Estimates, from a fitted model

# ML-estimated Debye temperature [K]; ML-estimated elastic modulus [GPa]
Ge2N | 379 120
Zr2Ga0.18Pb0.82In | 252 120
LuFeIr | 260 170
Pr0.98As0.81Te0.91Se0.3 | 243 90
SrCuSi3 | 448 130
RbBa2 | 87.0 7.1
YbTlMo4 | 272 170
Ca0.5Sr0.5Ge3 | 292 80